Estimates for ideal, clean interfaces

estimated r2SCAN+rVV10 gives Fm-3m PtSn2(111) on Fm-3m PrH2(110) an interfacial work of separation of 1.4 J/m².
estimated r2SCAN+rVV10 gives Ti(0001) on NiSi(011) (MnP structure) (remark: this method has passed no lab check, and failed one on pairs that react) an interfacial work of separation of 4.4 J/m².
estimated r2SCAN+rVV10 predicts that P3121 IrGe4(0001) on F-43m ZrCoBi(110) (remark: this method failed a lab check: work of separation) has an interfacial work of separation of 2.3 J/m².
estimated r2SCAN+rVV10 gives P-3m1 TiSe2(0001) on Fm-3m YSe(100) an interfacial work of separation of 1.4 J/m².
estimated r2SCAN+rVV10 predicts that a film of TaMoN(001) on Tm(101̄0) has an interfacial work of separation of 2.5 J/m².
estimated r2SCAN+rVV10 gives a film of IrO₂(101) on InGaAs₂(100) [zincblende (110)] (remark: this method failed a lab check: work of separation) an interfacial work of separation of 1.5 J/m².
estimated r2SCAN+rVV10 gives Zr(0001) on top of PtSi(011) (MnP structure) (remark: this method has passed no lab check, and failed one on pairs that react) an interfacial work of separation of 4.1 J/m².
estimated r2SCAN+rVV10 gives a film of RuAl(100) on Cu(110) an interfacial work of separation of 4.1 J/m².
estimated r2SCAN+rVV10 gives a film of Ti₅Te₄(110) on MgB₇(011) (remark: this method failed a lab check: work of separation) an interfacial work of separation of 1.6 J/m².
estimated r2SCAN+rVV10 predicts that a film of Au(100) on SiC₂N₄(110) (remark: this method failed a lab check: work of separation) has an interfacial work of separation of 0.4 J/m².
estimated r2SCAN+rVV10 predicts that a film of Tl(101̄1) on PtS(100) (remark: this method failed a lab check: work of separation) has an interfacial work of separation of 1.8 J/m².
estimated r2SCAN+rVV10 gives Y(0001) on top of C-ended Ti₃AlC(111) (antiperovskite structure) (remark: this method has passed no lab check, and failed one on pairs that react) an interfacial work of separation of 3.4 J/m².
estimated r2SCAN+rVV10 gives a film of TiSe₂(0001) on RuAl(110) an interfacial work of separation of 1.6 J/m².
estimated r2SCAN+rVV10 predicts that a film of Sb(0001) on CaMg₂As₂(0001) (remark: this method failed a lab check: work of separation) has an interfacial work of separation of 0.6 J/m².
estimated r2SCAN+rVV10 predicts that a film of PtCoO₂(011̄2) on AgAlO₂(101̄0) (remark: this method failed a lab check: work of separation) has an interfacial work of separation of 1.7 J/m².
estimated r2SCAN+rVV10 gives Fm-3m Ag(100) on Pbcn FeAl3Si2(001) an interfacial work of separation of 2.3 J/m².
estimated r2SCAN+rVV10 gives a film of V₆C₅(0001) on LaMg₃(111) an interfacial work of separation of 3.3 J/m².
estimated r2SCAN+rVV10 gives a film of TiTe₂(0001) on SrGa₂Te₄(110) (remark: this method failed a lab check: work of separation) an interfacial work of separation of 0.2 J/m².
estimated r2SCAN+rVV10 predicts that a film of Gd₃GaO₆(110) on K₃OI(110) has an interfacial work of separation of 1.1 J/m².
estimated r2SCAN+rVV10 predicts that Pm-3n Mo3Si(111) on F-43m BAs(111)B (remark: this method failed a lab check: work of separation) has an interfacial work of separation of 3.8 J/m².
estimated r2SCAN+rVV10 gives a film of SrAg₅(101̄0) on ThOSe(001) (remark: this method failed a lab check: work of separation) an interfacial work of separation of 1 J/m².
estimated r2SCAN+rVV10 gives a film of β-Co(110) on ScN(100) (remark: this method failed a lab check: work of separation) an interfacial work of separation of 1.7 J/m².
estimated r2SCAN+rVV10 predicts that a film of CoPt(101) on YTaO₄(010) (remark: this method failed a lab check: work of separation) has an interfacial work of separation of 0.7 J/m².
estimated r2SCAN+rVV10 gives a film of Ir₃Si(001) on CdAs₂O₆(101̄0) (remark: this method failed a lab check: work of separation) an interfacial work of separation of 2.5 J/m².